Surrogate-model predictions

Zr(0001) deposited on Nb$_{4}$O$_{5}$(201) | surrogate r2SCAN+rVV10 | work of separation 3.3 J/m²
MgGa$_{2}$O$_{4}$(001)–Al(001) interface | surrogate r2SCAN+rVV10 (remark: this method failed a lab check: a work of adhesion's change between two substrates) | work of separation 0.7 J/m²
P63/mmc MoTe2(0001) on P42/ncm AuI(001) | surrogate r2SCAN+rVV10 | work of separation 0.2 J/m²
Pm-3m NdHg(110) on C2/m SrBi2O4(100) | surrogate r2SCAN+rVV10 (remark: this method failed a lab check: work of separation) | work of separation 1 J/m²
trigonal SiO$_{2}$(01$\bar{1}$1) deposited on PbS(110) | surrogate r2SCAN+rVV10 | work of separation 0.6 J/m²
Ni$_{3}$P(110) deposited on rhombohedral GeTe(11$\bar{2}$0) | surrogate r2SCAN+rVV10 (remark: this method failed a lab check: work of separation) | work of separation 1.5 J/m²
Fddd TiSi2(010) on Pm-3m Ni3Si(100) | surrogate r2SCAN+rVV10 | work of separation 4.8 J/m²
Fddd TiSi2(111) on P63/mmc NiSb(10-10) | surrogate r2SCAN+rVV10 | work of separation 1.8 J/m²
Fm-3m Tl2PtCl6(100) on Fm-3m CaO(100) | surrogate r2SCAN+rVV10 | work of separation 0.4 J/m²
PdAs$_{2}$(110) deposited on cubic CdS(110) | surrogate r2SCAN+rVV10 (remark: this method failed a lab check: work of separation) | work of separation 1 J/m²
ErMg(111) deposited on MgAu(110) | surrogate r2SCAN+rVV10 | work of separation 2.2 J/m²
Mn$_{2}$Au(103) deposited on SrZn$_{2}$As$_{2}$(10$\bar{1}$1) | surrogate r2SCAN+rVV10 (remark: this method failed a lab check: work of separation) | work of separation 1.3 J/m²
InGaAs$_{2}$(001) [zincblende (100)] deposited on PrOCl(001) | surrogate r2SCAN+rVV10 | work of separation 0.5 J/m²
Fd-3m Fe3O4(110) on Im-3m Fe(110) | surrogate r2SCAN+rVV10 | work of separation 3.2 J/m²
Sb(01$\bar{1}$5) deposited on ε-GaSe(0001) | surrogate r2SCAN+rVV10 (remark: this method failed a lab check: work of separation) | work of separation 0.2 J/m²
Pt(111) on VSi2(0001) (C40 structure) | surrogate r2SCAN+rVV10 (remark: this method has passed no lab check, and failed one on pairs that react) | work of separation 4.8 J/m²
rhombohedral LaAlO$_{3}$(11$\bar{2}$0) deposited on SrO(100) | surrogate r2SCAN+rVV10 | work of separation 0.8 J/m²
HoTl(111) deposited on hexagonal GaN(10$\bar{1}$0) | surrogate r2SCAN+rVV10 (remark: this method failed a lab check: work of separation) | work of separation 2.2 J/m²
V-terminated SrVO$_{3}$(001)–Re(0001) interface | surrogate r2SCAN+rVV10 (remark: this method has passed no lab check, and failed one on pairs that react) | work of separation 2 J/m²
TiRu(110) deposited on GaP(100) | surrogate r2SCAN+rVV10 (remark: this method failed a lab check: work of separation) | work of separation 3.3 J/m²
TaIr$_{3}$(110) deposited on Si(111) | surrogate r2SCAN+rVV10 (remark: this method failed a lab check: work of separation) | work of separation 4.6 J/m²
V$_{3}$Sn(100) deposited on SrMoO$_{4}$(001) | surrogate r2SCAN+rVV10 (remark: this method failed a lab check: work of separation) | work of separation 1.6 J/m²
Rh$_{2}$P(110) deposited on NbRh$_{3}$(111) | surrogate r2SCAN+rVV10 | work of separation 3.9 J/m²
Mo$_{3}$B$_{2}$(110) deposited on HfTe$_{3}$(001) | surrogate r2SCAN+rVV10 | work of separation 2 J/m²
ScGe(001) deposited on TiSi(210) | surrogate r2SCAN+rVV10 | work of separation 2 J/m²
AlAs(110) deposited on Bi$_{2}$O$_{2}$Te(103) | surrogate r2SCAN+rVV10 | work of separation 1.1 J/m²
Cmcm YGe(001) on Im-3m V(111) | surrogate r2SCAN+rVV10 | work of separation 2.9 J/m²
cubic CdS(110) deposited on CsPbCl$_{3}$(110) | surrogate r2SCAN+rVV10 | work of separation 0.4 J/m²
CdBr$_{2}$(0001) [4H polytype] deposited on CaO(100) | surrogate r2SCAN+rVV10 | work of separation 0.3 J/m²
ScB$_{2}$(10$\bar{1}$1) deposited on PdAs$_{2}$(110) | surrogate r2SCAN+rVV10 | work of separation 2.4 J/m²
R-3m YOF(0001) on P-3m1 AgScSe2(10-10) | surrogate r2SCAN+rVV10 | work of separation 0.8 J/m²
Cu(110) deposited on Ir$_{4}$Si$_{5}$(001) | surrogate r2SCAN+rVV10 | work of separation 3.4 J/m²